Estimated by a model fitted to DFT

1. Sb₂Te₂Se(0001)/hexagonal ZnS(101̄0) [4H polytype]: estimated r²SCAN+rVV10 work of separation (WoS) 0.3 J m⁻²
2. Sr₃SnO(100)/YGa₂(0001): estimated r²SCAN+rVV10 work of separation (WoS) 1.8 J m⁻²
3. HfN(100)/Ba₂SnO₄(001): estimated r²SCAN+rVV10 (remark: this method failed a lab check: work of separation) work of separation (WoS) 1 J m⁻²
4. Ba₂PdF₆(100)/monoclinic BiVO₄(111̄): estimated r²SCAN+rVV10 work of separation (WoS) 0.7 J m⁻²